Surrogate-model predictions

Formula  System  Functional  Complex binding energy, Te_P(+1) + v_In(-2) → Te_P–v_In(-1) [eV]
zinc-blende InP  complex of a tellurium atom occupying a phosphorus site and the indium vacancy  ML-HSE06  1.38